Predictions of a model fitted to DFT:

Task: estimate the ML-DFT (r2SCAN) result for Au8SiIn2 (Immm).
Answer: cohesive energy with SOC 3.50 eV atom⁻¹

Task: estimate the ML-DFT (r2SCAN) result for Zr2AgAl intermetallic (I4/mmm, No. 139).
Answer: cohesive energy with SOC 4.70 eV atom⁻¹

Task: estimate the ML-DFT (r2SCAN) result for KCoTeO6 (P312).
Answer: cohesive energy with SOC 3.85 eV atom⁻¹

Q: What does ML-DFT (r2SCAN) give for TaSbMo14 (Cmmm, No. 65)?
A: The cohesive energy with SOC is 5.52 eV atom⁻¹.

Task: estimate the ML-DFT (r2SCAN) result for bismuth copper tantalum oxide (Bi3Cu2Ta3O14) (R-3m, No. 166).
Answer: cohesive energy with SOC 5.40 eV atom⁻¹

Task: estimate the ML-r2SCAN+rVV10 result for AlGa2Sb3 (Cc).
Answer: cohesive energy with SOC 3.18 eV atom⁻¹

Task: estimate the ML-DFT (r2SCAN) result for MgPd4 intermetallic (I4/m, No. 87).
Answer: cohesive energy with SOC 4.05 eV atom⁻¹

Q: What does ML-DFT (r2SCAN) give for tantalum palladium germanide (TaPd6Ge) (P4/mmm, No. 123)?
A: The cohesive energy with SOC is 4.91 eV atom⁻¹.

Task: estimate the ML-DFT (r2SCAN) result for Ba2AgAu4Zn3 intermetallic (P-4m2, No. 115).
Answer: cohesive energy with SOC 3.07 eV atom⁻¹

Q: What does ML-DFT (r2SCAN) give for scandium zirconium titanium nitride (ScZrTi2N4) (P2/m, No. 10)?
A: The cohesive energy with SOC is 6.74 eV atom⁻¹.

Q: What does ML-DFT (r2SCAN) give for Si3Sn (P1, No. 1)?
A: The cohesive energy with SOC is 4.10 eV atom⁻¹.

Task: estimate the ML-DFT (r2SCAN) result for AuMg4 intermetallic (Ama2, No. 40).
Answer: cohesive energy with SOC 2.37 eV atom⁻¹

Q: What does ML-DFT (r2SCAN) give for yttrium scandium manganese oxide (Y2Sc2Mn2O) (I4/mmm, No. 139)?
A: The cohesive energy with SOC is 4.58 eV atom⁻¹.

Task: estimate the ML-DFT (r2SCAN) result for yttrium tin bismuth nitride (Y2SnBiN) (P4/mmm, No. 123).
Answer: cohesive energy with SOC 4.54 eV atom⁻¹

Q: What does ML-DFT (r2SCAN) give for La2Rh2Zn3 intermetallic (C2/m, No. 12)?
A: The cohesive energy with SOC is 3.84 eV atom⁻¹.

Task: estimate the ML-r2SCAN+rVV10 result for Ca3Cu2O4I2 (I4/mmm, No. 139).
Answer: cohesive energy with SOC 4.58 eV atom⁻¹

Task: estimate the ML-DFT (r2SCAN) result for Na7O2I2Cl (I4/mmm).
Answer: cohesive energy with SOC 2.88 eV atom⁻¹

Q: What does ML-DFT (r2SCAN) give for indium oxide (In4O7) (P-1, No. 2)?
A: The cohesive energy with SOC is 4.17 eV atom⁻¹.

Task: estimate the ML-r2SCAN+rVV10 result for SrSnAs (P4/nmm).
Answer: cohesive energy with SOC 3.66 eV atom⁻¹

Q: What does ML-r2SCAN+rVV10 give for gold bismuth selenide (Au6BiSe5) (C2/m, No. 12)?
A: The cohesive energy with SOC is 3.16 eV atom⁻¹.

Task: estimate the ML-DFT (r2SCAN) result for BaSr5Ca15Mg2 (R-3m).
Answer: cohesive energy with SOC 1.98 eV atom⁻¹

Task: estimate the ML-DFT (r2SCAN) result for francium rubidium zinc fluoride (Fr2RbZnF6) (Fm-3m, No. 225).
Answer: cohesive energy with SOC 3.50 eV atom⁻¹

Q: What does ML-r2SCAN+rVV10 give for BaS2SnTe4 (I222)?
A: The cohesive energy with SOC is 3.26 eV atom⁻¹.

Task: estimate the ML-DFT (r2SCAN) result for Sn4OF6 (P212121).
Answer: cohesive energy with SOC 3.99 eV atom⁻¹

Q: What does ML-DFT (r2SCAN) give for BaCrSn3 intermetallic (I4mm, No. 107)?
A: The cohesive energy with SOC is 3.24 eV atom⁻¹.

Q: What does ML-r2SCAN+rVV10 give for Si2NiGe7As14Pd8 (C2/m, No. 12)?
A: The cohesive energy with SOC is 3.97 eV atom⁻¹.

Q: What does ML-DFT (r2SCAN) give for Hf2Al2Ga2PtRh (Pmmm)?
A: The cohesive energy with SOC is 5.22 eV atom⁻¹.

Q: What does ML-DFT (r2SCAN) give for Nb4ZnO2Bi (P-6m2, No. 187)?
A: The cohesive energy with SOC is 5.18 eV atom⁻¹.

Q: What does ML-r2SCAN+rVV10 give for TlCuAsCl6 (C2, No. 5)?
A: The cohesive energy with SOC is 2.67 eV atom⁻¹.

Q: What does ML-DFT (r2SCAN) give for Ba2La2Ca2TiWO12 (P-3m1, No. 164)?
A: The cohesive energy with SOC is 6.36 eV atom⁻¹.

Task: estimate the ML-DFT (r2SCAN) result for Re2Ni intermetallic (I4/mmm, No. 139).
Answer: cohesive energy with SOC 6.35 eV atom⁻¹

Task: estimate the ML-r2SCAN+rVV10 result for K3LaI6 (P21/c).
Answer: cohesive energy with SOC 3.08 eV atom⁻¹